Properties predicted by machine learning for materials that may not exist

[ML-r2SCAN with HSE06 band edges] Mo2Na2O7 (P-1), Mn-for-Mo substitution (remark: further charges may be stable): charge-state transition level (+1/0) referenced to the VBM = 1.6 eV
[ML-r2SCAN+rVV10 with HSE06 band edges] ordered GeTe0.5Se0.5 (R3m), F-for-Se substitution (remark: further charges may be stable): charge-state transition level (+1/0) referenced to the VBM = 0.1 eV
[ML-r2SCAN with HSE06 band edges] KMgO9P3 (P-6c2), Cl-for-O substitution (remark: further charges may be stable): charge-state transition level (+1/0) referenced to the VBM = 4.0 eV
[ML-DFT-HSE06] HfMg2O4 (Pbam), missing O atom (remark: further charges may be stable): charge-state transition level (+1/0) referenced to the VBM = 4.1 eV
[ML-r2SCAN with HSE06 band edges] scheelite-type MoO4Ra, native O interstitial (remark: further charges may be stable): charge-state transition level (+1/0) referenced to the VBM = 1.1 eV
[ML-r2SCAN+rVV10 with HSE06 band edges] BaSiS3 (Pnma), interstitial S (remark: further charges may be stable): charge-state transition level (+1/0) referenced to the VBM = 0.7 eV
[ML-r2SCAN+rVV10 with HSE06 band edges] BeCl2 (Ibam), Al-for-Be substitution (remark: further charges may be stable): charge-state transition level (+1/0) referenced to the VBM = 4.9 eV
[ML-DD-RSH-CAM] Be3Hf3O12Sc2 (Ia-3d), missing Hf atom (remark: further charges may be stable): charge-state transition level (+1/0) referenced to the VBM = 2.2 eV